# Estimates from a network trained on simulations for possibly hypothetical materials (not first-principles results)

ML-r2SCAN+rVV10 run on Zr10ScMoN10 in P-3m1 finished: formation energy from the elements = -1.85 eV atom⁻¹
ML-r²SCAN run on Cd2Ru in No. 205 finished: formation energy from the elements = 0.23 eV atom⁻¹